Task: estimate the ML-r2SCAN+rVV10 result for amorphous C:H (42 at.% H, ρ = 1.827 g/cm³) (remark: a learned potential made the glass).
Answer: Young's modulus 121 GPa

Q: What does ML-GW (G₀W₀@r2SCAN) give for monoclinic Ge2SnS6 (C2/c, monoclinic)?
A: The estimated band-gap energy is 3.03 eV.

Q: What does ML-r2SCAN+rVV10 give for amorphous germanium-phosphorus-tellurium-selenium (17 at.% Ge, 30 at.% P, 16 at.% Te and 37 at.% Se) (remark: a learned potential made the glass)?
A: The ρ is 4.16 g cm⁻³.

Q: What does ML-PBEsol give for monoclinic Th2Zn14Fe4Ge5 (P21/c, monoclinic)?
A: The intrinsic resistivity at 300 K is 107 μΩ cm.

Task: estimate the ML-r²SCAN result for ScTi2ZrN5 (Cmcm).
Answer: estimated band-gap energy 0.00 eV

Task: estimate the ML-r²SCAN result for K7TlSe4 (R-3m).
Answer: ΔHf -1.21 eV atom⁻¹

Task: estimate the ML-r²SCAN result for amorphous Si52Sc39Al9 oxynitride with 21% N (remark: a learned potential made the glass).
Answer: estimated band gap Eg including band-tail states 3.35 eV

Q: What does ML-r2SCAN on a learned potential's paths give for migration of the Sc interstitial in orthorhombic CaSc2Si2 (Pmn21, orthorhombic) (path: the easiest)?
A: The migration barrier Em is 0.65 eV.